A H interstitial (H_i) in LiBaAlTe3 (Cmcm) was studied in an ML model of the study of a defect (r²SCAN, against HSE06's band edges) (remark: further charges may be stable), where its defect's formation energy in mid-gap, under the growth that favours it equals 1.43 eV.
LaRuCoGe2 (I-4m2) was studied in ML-DFT-r2SCAN, where its plasma frequency equals 3.53 eV.
A missing S atom (VS) in ScAsS4 (I-4) was studied in ML-DD-RSH-CAM (remark: further charges may be stable), where its transition level above valence band (0/-1) equals 2.95 eV.
LiHf14PN18 (I4122) was studied in ML-DFT-r2SCAN, where its estimated band gap equals 0.88 eV.
Within ML-DFT-r2SCAN, Nd3Re2Si2S8I7 (Cm) is found to have a shear modulus of 8.2 GPa.
the tin (100)–rutile-type magnesium fluoride (110) interface was studied in ML-r²SCAN+rVV10 (remark: this method failed a lab check), where its work of separation equals 0.37 J/m².
RbGe2 (Pnma) was studied in ML-DFT-r2SCAN, where its electronic permittivity equals 7.87.
a-Sn0.49Al0.27In0.24O1.745 was studied in ML-r²SCAN+rVV10 (remark: a learned potential made the glass), where its Young's modulus equals 132 GPa.
RbKPtP2(001) (Cmcm) (from the bulk band edges) was studied in ML-DFT-HSE06, where its ionization energy equals 2.68 eV.
Cs2ZrO2F2 (Pnma) was studied in ML-DFT-r2SCAN, where its estimated band gap equals 4.55 eV.
Within ML-DFT-r2SCAN, the indium phosphide (110)–NbRh interface is found to have an interface energy of 0.18 J/m².
Within ML-DFT-r2SCAN, MnInGaNi9As (Cmmm) is found to have an estimated band gap of 0.00 eV.